Surrogate-model predictions

| formula | theory | remark | ideal work of separation [J m-2] |
|---|---|---|---|
| rock-salt indium monotelluride (110) on a tetragonal cadmium tin phosphide (101) substrate | estimated r²SCAN+rVV10 | this method failed a lab check: work of separation | 0.7 |
| trigonal titanium diselenide (0001) on a perovskite gadolinium orthogallate (110) substrate | estimated r²SCAN+rVV10 | this method failed a lab check: work of separation | 0.6 |
| CsCl-type thorium monotelluride (110) on a rhombohedral antimony(01-15) substrate | estimated r²SCAN+rVV10 | - | 1.3 |
| I4/mmm WSi2(001) on P4/nmm HfSiS(001) | estimated r²SCAN+rVV10 | - | 0.9 |
| monoclinic Pt₅Se₄(001) on a cubic sodium chloride (100) substrate | estimated r²SCAN+rVV10 | this method failed a lab check: work of separation | 0.4 |
| monoclinic Nb₆C₅(110) on a rhombohedral RbHoS₂(0001) substrate | estimated r²SCAN+rVV10 | this method failed a lab check: work of separation | 0.6 |
| bcc tantalum(100) on a cubic niobium carbide (100) substrate | estimated r²SCAN+rVV10 | - | 5.3 |
| bcc sodium(100) on an antifluorite potassium telluride (110) substrate | estimated r²SCAN+rVV10 | this method failed a lab check: work of separation | 0.3 |
| P63/mmc Ti(0001) on P63/mmc BaAgSb(0001) | estimated r²SCAN+rVV10 | this method failed a lab check: work of separation | 0.8 |
| tetragonal TiAlN₂(110) [rock salt (100)] on a hexagonal molybdenum mononitride (10-10) substrate | estimated r²SCAN+rVV10 | - | 3.1 |
| rock-salt indium monotelluride (100) on an α-Pt₂Si(100) substrate | estimated r²SCAN+rVV10 | - | 1.4 |
| cubic PtSn₂(110) on a cubic potassium magnesium fluoride (110) substrate | estimated r²SCAN+rVV10 | this method failed a lab check: work of separation | 0.4 |
| P-3m1 Co2AlSi2(0001) on Cmcm BaPdS2(010) | estimated r²SCAN+rVV10 | this method failed a lab check: work of separation | 0.9 |
| cubic HfRu(100) on a hexagonal Sc₅Si₃(0001) substrate | estimated r²SCAN+rVV10 | - | 4 |
| fcc palladium(111) on an orthorhombic dicalcium silicide (001) substrate | estimated r²SCAN+rVV10 | this method failed a lab check: work of separation | 3.1 |
| Ce(001) on VC(001) (rock salt structure) | estimated r²SCAN+rVV10 | this method has passed no lab check, and failed one on pairs that react | 2.8 |
| hexagonal scandium diboride (0001) on a hexagonal vanadium diboride (10-11) substrate | estimated r²SCAN+rVV10 | - | 4.4 |
| fcc rhodium(111) on a tetragonal tantalum tetratelluride (100) substrate | estimated r²SCAN+rVV10 | - | 1.6 |
| rock-salt thorium monophosphide (100) on a tetragonal zinc phosphide (001) substrate | estimated r²SCAN+rVV10 | this method failed a lab check: work of separation | 1 |
| Pm-3m HfRu(100) on I4/m Ga2Te5(101) | estimated r²SCAN+rVV10 | this method failed a lab check: work of separation | 3 |
| orthorhombic YGe₃(001) on a rhombohedral RbTmS₂(0001) substrate | estimated r²SCAN+rVV10 | this method failed a lab check: work of separation | 0.3 |
| rhombohedral RbYS₂(0001) on a rhombohedral KNdTe₂(0001) substrate | estimated r²SCAN+rVV10 | - | 0.7 |
| monoclinic Pt₃Si(110) on a hexagonal Mo₂GaC(0001) substrate | estimated r²SCAN+rVV10 | - | 4.9 |
| zinc oxide (11−20)/rhodium(001) interface | estimated r²SCAN+rVV10 | this method failed a lab check: a work of adhesion's change between two substrates | 1.8 |